Neural-network predictions for known or invented materials (not first-principles results):

In in Cu at 450 K was studied in ML-r²SCAN, where its free energy of segregation to grain boundaries equals -0.6 eV.

Cu alloyed with Ge (T = 500 K) was studied in ML-r²SCAN, where its free energy of segregation to grain boundaries equals -0.4 eV.

Within ML-r²SCAN, Ge in hcp Co at 800 K is found to have a free energy of segregation to grain boundaries of -0.3 eV.

Within ML-r²SCAN, Ni alloyed with Si (T = 900 K) is found to have a free energy of segregation to grain boundaries of -0.4 eV.

Ni alloyed with Cd (T = 650 K) was studied in ML-r²SCAN, where its free energy of segregation to grain boundaries equals -0.7 eV.

Within ML-r²SCAN, Cu alloyed with Ge (T = 650 K) is found to have a free energy of segregation to grain boundaries of -0.4 eV.

Within ML-r²SCAN, Cu alloyed with Mn (T = 450 K) is found to have a free energy of segregation to grain boundaries of -0.2 eV.

Within ML-r²SCAN, C in Ni at 700 K is found to have a free energy of segregation to grain boundaries of -0.8 eV.

Ag alloyed with Bi (T = 850 K) was studied in ML-r²SCAN, where its free energy of segregation to grain boundaries equals -0.3 eV.

Cu alloyed with Y (T = 650 K) was studied in ML-r²SCAN, where its free energy of segregation to grain boundaries equals -1.4 eV.

Rh solute in hcp Co at 750 K was studied in ML-r²SCAN, where its free energy of segregation to grain boundaries equals -0.2 eV.

H solute in hcp Co at 600 K was studied in ML-r²SCAN, where its free energy of segregation to grain boundaries equals -0.2 eV.